# Estimates from a network trained on simulations for possibly hypothetical materials (not simulated directly)

an InAs/GaAs<sub>0.875</sub>Sb<sub>0.125</sub> heterostructure, (001) orientation, at the in-plane lattice constant of InAs was studied in ML-HSE06 with spin–orbit coupling (remark: this method failed a lab check), where its electron barrier from the first layer into the second equals 0.2 eV. a GaAs<sub>0.0625</sub>Sb<sub>0.9375</sub>/In<sub>0.4375</sub>Ga<sub>0.5625</sub>As heterostructure, (001) orientation, at the in-plane lattice constant of InP was studied in ML-HSE06 with spin–orbit coupling (remark: this method failed a lab check), where its electron barrier from the first layer into the second equals -0.8 eV. InAs/Zn0.1875Cd0.8125S0.625Te0.375 on InP(110) was studied in ML-HSE06 with spin–orbit coupling (remark: this method failed a lab check), where its electron barrier from the first layer into the second equals 0.4 eV. AlAs0.25P0.75/In0.4375Al0.5625As on GaAs(001) was studied in ML-HSE06 with spin–orbit coupling (remark: this method failed a lab check), where its electron barrier from the first layer into the second equals 0.4 eV. Within ML-HSE06 with spin–orbit coupling, an In<sub>0.3125</sub>Ga<sub>0.6875</sub>As<sub>0.6875</sub>P<sub>0.3125</sub>/In<sub>0.1875</sub>Ga<sub>0.8125</sub>As heterostructure, (110) orientation, at the in-plane lattice constant of GaAs (remark: this method failed a lab check) is found to have an electron barrier from the first layer into the second of -0.1 eV. Within ML-HSE06 with spin–orbit coupling, an InAs<sub>0.625</sub>P<sub>0.375</sub>/In<sub>0.3125</sub>Al<sub>0.6875</sub>As<sub>0.375</sub>P<sub>0.625</sub> heterostructure, (110) orientation, at the in-plane lattice constant of InP (remark: this method failed a lab check) is found to have an electron barrier from the first layer into the second of 0.6 eV. Within ML-HSE06 with spin–orbit coupling, a ZnO/Al<sub>0.875</sub>Ga<sub>0.125</sub>N heterostructure, (0001) orientation, at the in-plane lattice constant of AlN (remark: this method failed a lab check) is found to have an electron barrier from the first layer into the second of 1.6 eV. Within ML-HSE06 with spin–orbit coupling, a Zn<sub>0.4375</sub>Cd<sub>0.5625</sub>Se/In<sub>0.1875</sub>Al<sub>0.8125</sub>As<sub>0.75</sub>Sb<sub>0.25</sub> heterostructure, (001) orientation, at the in-plane lattice constant of In<sub>0.8125</sub>Ga<sub>0.1875</sub>As (remark: this method failed a lab check) is found to have an electron barrier from the first layer into the second of 0.8 eV. Within ML-HSE06 with spin–orbit coupling, an In<sub>0.875</sub>Ga<sub>0.125</sub>As<sub>0.5625</sub>P<sub>0.4375</sub>/Zn<sub>0.375</sub>Mg<sub>0.625</sub>Se heterostructure, (110) orientation, at the in-plane lattice constant of InP (remark: this method failed a lab check) is found to have an electron barrier from the first layer into the second of 0.7 eV. an Al<sub>0.25</sub>Ga<sub>0.75</sub>As/In<sub>0.625</sub>Al<sub>0.375</sub>As<sub>0.125</sub>P<sub>0.875</sub> heterostructure, (001) orientation, at the in-plane lattice constant of GaAs was studied in ML-HSE06 with spin–orbit coupling (remark: this method failed a lab check), where its electron barrier from the first layer into the second equals 0.1 eV. Within ML-HSE06 with spin–orbit coupling, a CdTe/Cd<sub>0.8125</sub>Mg<sub>0.1875</sub>Se<sub>0.25</sub>Te<sub>0.75</sub> heterostructure, (001) orientation, at the in-plane lattice constant of Hg<sub>0.625</sub>Mg<sub>0.375</sub>Te (remark: this method failed a lab check) is found to have an electron barrier from the first layer into the second of -0.1 eV. an In<sub>0.4375</sub>Al<sub>0.5625</sub>As<sub>0.75</sub>Sb<sub>0.25</sub>/In<sub>0.9375</sub>Al<sub>0.0625</sub>As<sub>0.1875</sub>P<sub>0.8125</sub> heterostructure, (001) orientation, at the in-plane lattice constant of In<sub>0.625</sub>Al<sub>0.375</sub>As was studied in ML-HSE06 with spin–orbit coupling (remark: this method failed a lab check), where its electron barrier from the first layer into the second equals -0.4 eV. Within ML-HSE06 with spin–orbit coupling, a GaAs/Si<sub>0.25</sub>Ge<sub>0.75</sub> heterostructure, (001) orientation, at the in-plane lattice constant of GaSb (remark: this method failed a lab check) is found to have an electron barrier from the first layer into the second of 0.0 eV. Within ML-HSE06 with spin–orbit coupling, an In<sub>0.625</sub>Ga<sub>0.375</sub>As<sub>0.6875</sub>P<sub>0.3125</sub>/Zn<sub>0.1875</sub>Cd<sub>0.8125</sub>S heterostructure, (001) orientation, at the in-plane lattice constant of In<sub>0.375</sub>Al<sub>0.625</sub>As (remark: this method failed a lab check) is found to have an electron barrier from the first layer into the second of 0.0 eV. an In<sub>0.1875</sub>Al<sub>0.8125</sub>As<sub>0.1875</sub>Sb<sub>0.8125</sub>/Al<sub>0.6875</sub>Ga<sub>0.3125</sub>As<sub>0.8125</sub>Sb<sub>0.1875</sub> heterostructure, (001) orientation, at the in-plane lattice constant of In<sub>0.125</sub>Al<sub>0.875</sub>Sb was studied in ML-HSE06 with spin–orbit coupling (remark: this method failed a lab check), where its electron barrier from the first layer into the second equals -0.6 eV. Within ML-HSE06 with spin–orbit coupling, an Al<sub>0.4375</sub>Ga<sub>0.5625</sub>As<sub>0.25</sub>P<sub>0.75</sub>/In<sub>0.75</sub>Al<sub>0.25</sub>P heterostructure, (001) orientation, at the in-plane lattice constant of In<sub>0.0625</sub>Ga<sub>0.9375</sub>As (remark: this method failed a lab check) is found to have an electron barrier from the first layer into the second of 0.2 eV. an AlAs<sub>0.75</sub>P<sub>0.25</sub>/Al<sub>0.5</sub>Ga<sub>0.5</sub>P heterostructure, (001) orientation, at the in-plane lattice constant of GaP was studied in ML-HSE06 with spin–orbit coupling (remark: this method failed a lab check), where its electron barrier from the first layer into the second equals 0.2 eV. Within ML-HSE06 with spin–orbit coupling, In0.1875Al0.125Ga0.6875As0.625P0.375/AlAs0.3125Sb0.6875 on GaSb(001) (remark: this method failed a lab check) is found to have an electron barrier from the first layer into the second of 0.8 eV. Within ML-HSE06 with spin–orbit coupling, an Al<sub>0.1875</sub>Ga<sub>0.8125</sub>N/ZnO heterostructure, (10−10) orientation, at the in-plane lattice constant of GaN (remark: this method failed a lab check) is found to have an electron barrier from the first layer into the second of -0.6 eV. CdS/Hg0.0625Cd0.9375Se on CdS0.375Te0.625(110) was studied in ML-HSE06 with spin–orbit coupling (remark: this method failed a lab check), where its electron barrier from the first layer into the second equals -0.1 eV. a Cd<sub>0.3125</sub>Mg<sub>0.6875</sub>Se/Al<sub>0.3125</sub>Ga<sub>0.6875</sub>Sb heterostructure, (001) orientation, at the in-plane lattice constant of MgS<sub>0.3125</sub>Se<sub>0.6875</sub> was studied in ML-HSE06 with spin–orbit coupling (remark: this method failed a lab check), where its electron barrier from the first layer into the second equals 0.4 eV. Within ML-HSE06 with spin–orbit coupling, an InAs/In<sub>0.1875</sub>Al<sub>0.8125</sub>As<sub>0.125</sub>Sb<sub>0.875</sub> heterostructure, (001) orientation, at the in-plane lattice constant of GaSb (remark: this method failed a lab check) is found to have an electron barrier from the first layer into the second of 1.4 eV. Within ML-HSE06 with spin–orbit coupling, a ZnS<sub>0.25</sub>Se<sub>0.75</sub>/Ge heterostructure, (001) orientation, at the in-plane lattice constant of Zn<sub>0.9375</sub>Cd<sub>0.0625</sub>Se (remark: this method failed a lab check) is found to have an electron barrier from the first layer into the second of -0.1 eV. In0.625Al0.375As0.6875Sb0.3125/In0.3125Ga0.6875P0.125Sb0.875 on InAs(110) was studied in ML-HSE06 with spin–orbit coupling (remark: this method failed a lab check), where its electron barrier from the first layer into the second equals 0.2 eV.